{"compound": "non-crystalline 21.6Al₂O₃–39.2MgO–13.5Ta₂O₅–25.7SiO₂ (mol%)", "method": "ML-DFT (r2SCAN)", "remark": "a learned potential made the glass", "formation energy [eV atom⁻¹]": -3.00}
{"compound": "PH₄VO₃", "space_group": "Pbcm", "method": "ML-r²SCAN+rVV10", "electron effective mass m* [mₑ]": 5.3}